Estimated by a model fitted to DFT

{"compound": "P6/mmm ZrB2(0001) on I4/mmm WSi2(001)", "method": "surrogate r²SCAN+rVV10", "work per unit area to separate the interface into two free surfaces [J m-2]": 4.7}
{"compound": "Co₂MnSi(110) grown on LaSF(001)", "method": "surrogate r²SCAN+rVV10", "remark": "this method failed a lab check: work of separation", "work per unit area to separate the interface into two free surfaces [J m-2]": 1.3}
{"compound": "P63/mmc Re(0001) on R-3c IrF3(10-14)", "method": "surrogate r²SCAN+rVV10", "remark": "this method failed a lab check: work of separation", "work per unit area to separate the interface into two free surfaces [J m-2]": 3.33}
{"compound": "LaInO₃(100) grown on LiF(100)", "method": "surrogate r²SCAN+rVV10", "work per unit area to separate the interface into two free surfaces [J m-2]": 0.59}
{"compound": "Cu(100) grown on Nb₃Te(111)", "method": "surrogate r²SCAN+rVV10", "work per unit area to separate the interface into two free surfaces [J m-2]": 3.25}
{"compound": "Fm-3m K2PdCl6(110) on P42/mnm SnO2(110)", "method": "surrogate r²SCAN+rVV10", "work per unit area to separate the interface into two free surfaces [J m-2]": 0.47}
{"compound": "Li(110) deposited on Nb₂O₅(100)", "method": "surrogate r²SCAN+rVV10", "remark": "this method failed a lab check: a work of adhesion's change between two substrates", "reversible work per unit area to separate the interface into two free surfaces [J m-2]": 2.26}
{"compound": "P63/mmc Ti(10-11) on I-42d SiO2(100)", "method": "surrogate r²SCAN+rVV10", "remark": "this method failed a lab check: work of separation", "work per unit area to separate the interface into two free surfaces [J m-2]": 3.13}
{"compound": "Pm-3m ScAl3(100) on C2/m AlNbO4(001)", "method": "surrogate r²SCAN+rVV10", "remark": "this method failed a lab check: work of separation", "work per unit area to separate the interface into two free surfaces [J m-2]": 0.88}
{"compound": "P-3m1 CaZn2As2(0001) on P42/nmc ZrO2(101)", "method": "surrogate r²SCAN+rVV10", "work per unit area to separate the interface into two free surfaces [J m-2]": 0.77}
{"compound": "Pt₂Si(100) grown on TaNi₂(112)", "method": "surrogate r²SCAN+rVV10", "work per unit area to separate the interface into two free surfaces [J m-2]": 3.9}
{"compound": "I41md NbP(001) on Fd-3m PrMg2(111)", "method": "surrogate r²SCAN+rVV10", "work per unit area to separate the interface into two free surfaces [J m-2]": 2.96}
{"compound": "Hf₅Si₃(0001) grown on Sc₅Ge₃(0001)", "method": "surrogate r²SCAN+rVV10", "work per unit area to separate the interface into two free surfaces [J m-2]": 3.8}
{"compound": "Ru₇B₃(101̄0) grown on MnAs(101̄1)", "method": "surrogate r²SCAN+rVV10", "work per unit area to separate the interface into two free surfaces [J m-2]": 3.36}
{"compound": "Mg(0001) on Al-ended Ta2AlC(0001) (211 MAX structure)", "method": "surrogate r²SCAN+rVV10", "remark": "this method has passed no lab check, and failed one on pairs that react", "reversible work per unit area to separate the interface into two free surfaces [J m-2]": 1.81}
{"compound": "SrPd₅(0001) grown on NbSi₂(101̄1)", "method": "surrogate r²SCAN+rVV10", "work per unit area to separate the interface into two free surfaces [J m-2]": 4.15}